Please note that all values here are machine-learned estimates of the indicated method's results, not actual calculations or measurements. Some random noise has been added.

Based on surrogate HSE06, the binding energy (positive if they attract) (between neutral defects) for a complex of a Fe atom occupying a Si lattice site and a W atom occupying a Si lattice site (Fe_{Si}–W_{Si}) in zinc-blende Si₀.₅Ge₀.₅ (alloy in an ordered configuration) is estimated at 0.6 eV.
Question: For the complex formed when Mo at an interstitial site joins a vacancy with two Te on neighbouring lattice sites in Ge, what is the interstitial trapping energy (energy before capture minus energy after, neutral charge states throughout) in surrogate HSE06? Answer: about 2.1 eV.
The surrogate r²SCAN result for the interface segregation energy of an interstitial Ni atom at the junction of a-La2O3 and Ge (001) (remark: an idealized interface; a learned potential made the glass) is -0.74 eV.
Next is Mg (0001) bonded to MoB2 (10-14) with a sheet density of 5.1e14 Ti atoms per cm² in between (remark: not checked against measurements), where surrogate r²SCAN puts the relaxed adhesion energy (work per area to split the interface, minimized over which surface keeps the impurity) at 2.3 J m⁻².
For a system consisting of the Li_i defect where CoSi2 meets Si (111) (remark: an idealized interface), the surrogate r²SCAN segregation energy per dopant atom is -0.23 eV.
The surrogate HSE06 value of the binding energy E_b (positive means attraction) for neutral defects for the Fe-Zr pair (Fe_Ga–Zr_i) in monoclinic gallium oxide is about 2.09 eV.
Surrogate HSE06 binding energy Eb for neutral pair from neutral constituents (isolated defects minus complex) for interstitial Cu next to interstitial Pd in diamond-cubic Ge (Fd-3m): 0.93 eV.
Within surrogate HSE06, the interstitial trapping energy for the defect in diamond cubic Si (Fd-3m) made by adding one Ta atom in an interstitial position to the vacancy-dopant cluster Ge3V (remark: all defects neutral) comes to 3.0 eV.
The entry for a defect pair of F in an interstitial position and an Y dopant on a Zn site in zinc blende ZnS records the surrogate HSE06 binding energy (positive if they attract) (between neutral defects) as about 3.93 eV.
For the solute segregation energy (energy with the dopant at its preferred interface site less that with it in the semiconductor) of a substitutional Mg atom at the boundary between Ge (110) and a film of NbSi2 (remark: an idealized interface), surrogate r²SCAN yields -1.6 eV.
